| crystal | symmetry | system | theory | remark | result |
|---|---|---|---|---|---|
| a-HfO$_{2}$ with a largely disordered RuGa overlayer | - | - | ML-r2SCAN | a learned potential made the glass | unrelaxed work of separation 1.30 J m⁻² |
| K3Y3US8 | P-1 | - | ML-r2SCAN+rVV10 | - | conduction-band effective mass 7.7 m0 |
| Ni$_{2}$Pt$_{3}$Hg$_{2}$ | Cmmm | (100) surface plane | ML-PBEsol | - | E$_{surf}$ 0.82 J m⁻² |
| Sr$_{5}$Mg$_{4}$WO$_{15}$ | C2/m | - | ML-r2SCAN+U | - | conduction-band effective mass 1.67 m0 |
| NbRu$_{2}$Ir | Amm2 | - | ML-r2SCAN | - | predicted E$_{g}$ 0.00 eV |
| La$_{6}$MgTl$_{3}$V$_{2}$ | P2/m | - | ML-r2SCAN | - | ρ(300 K) 212 μΩ·cm |
| a-Si$_{0.44}$Ta$_{0.35}$Sc$_{0.21}$O$_{x}$ | - | - | ML-r2SCAN | a learned potential made the glass | formation energy E$_{f}$ -3.07 eV per atom |
| amorphous Al80H20 oxide | - | - | ML-r2SCAN+rVV10 | a learned potential made the glass | mass density ρ$_{m}$ 3.09 g/cc |
| NiAl(110) on NbN(001) (rock salt structure) | - | - | ML-r2SCAN+rVV10 | this method failed a lab check | ideal work of separation 2.08 J m⁻² |
| CoV$_{3}$S$_{8}$ | P6$_{3}$mc | neutral vacant sulfur site (Va$_{\mathrm{S}}$), sulfur-rich environment | ML-r2SCAN+D4 | - | defect formation enthalpy ΔH$_{f}$ 0.75 eV |
| La$_{3}$Y$_{2}$In$_{3}$ | Immm | (001) surface plane | ML-r2SCAN | - | E$_{surf}$ 0.90 J m⁻² |
| Ti$_{2}$RuBe | P4/mmm | (113) surface plane | an ML model of the study of adsorption in HSE06 (starting from r2SCAN+rVV10's structures) | - | CO adsorption energy (HSE06) -2.94 eV |
| a-HfSiO$_{4}$ with a crystalline Ti$_{3}$Ir overlayer, with 2 interfacial O atoms per nm² | - | - | ML-r2SCAN | a learned potential made the glass | unrelaxed work of separation 3.08 J m⁻² |
| CoAl (110)/berlinite-type GaPO$_{4}$ (01$\bar{1}$2) | - | - | ML-r2SCAN+rVV10 | this method failed a lab check | ideal work of separation 1.15 J m⁻² |
| Ag$_{4}$IClF$_{2}$ | Pmmn | - | ML-r2SCAN | - | effective hole mass 1.01 m0 |
| Y (0001)/MnP-type NiGe (210) | - | - | ML-r2SCAN+rVV10 | this method failed a lab check | ideal work of separation 3.22 J m⁻² |